Machine-learning estimates, not calculations

Formula	Space group	System	Method	Migration barrier [eV]
ZnTe	-	diffusion of the S_Te-Va_Te complex, q=0	surrogate DFT (r2SCAN)	1.95
InP	-	interstitial Cu diffusion, q=+2	surrogate DFT (r2SCAN)	0.71
ZrSiO4	I41/amd	interstitial Ga diffusion, zircon-type, q=-1	ML-DFT (r2SCAN)	0.44
SiO2	P3221	Ge migration by the interstitial mechanism, α-quartz, charge +4	estimated hybrid DFT (HSE06)	0.67
SiC	P63mc	diffusion of the Ba_C-Va_C complex, 4H, q=-4	ML-DFT (r2SCAN)	4.09
Sc2O3	Ia-3	interstitial F diffusion, bixbyite, q=-1	ML-predicted DFT (r2SCAN)	1.78
GeO2	P3121	C migration by the interstitial mechanism, α-quartz, charge +4	estimated DFT (r2SCAN)	1.4
HfO2	P21/c	diffusion of the S_O-Va_O complex, monoclinic, q=-2	estimated DFT (r2SCAN)	3.34
ZrO2	P42/nmc	interstitial Ba diffusion, tetragonal, q=+2	surrogate DFT (r2SCAN)	1.93
AlN	P63mc	Ni migration by the vacancy mechanism, wurtzite, on Al's site, paired with a vacancy of Al, charge -2	estimated DFT (r2SCAN)	2.57
In2O3	Ia-3	diffusion of the Br_O-Va_O complex, bixbyite, q=+1	ML-hybrid DFT (HSE06)	2.8
Cu2O	Pn-3m	interstitial As diffusion, cuprite, q=+1	surrogate DFT (r2SCAN)	0.58
TiO2	I41/amd	interstitial vanadium diffusion, anatase, q=+2	estimated DFT (r2SCAN)	1.15
Ga2O3	C2/m	interstitial Re diffusion, β-phase, q=+3	ML-predicted DFT (r2SCAN)	1.37
C	Fd-3m	interstitial Br diffusion, diamond-cubic, q=0	surrogate DFT (r2SCAN)	5.01
YF3	Pnma	interstitial Au diffusion, orthorhombic, q=+3	ML-predicted DFT (r2SCAN)	1.94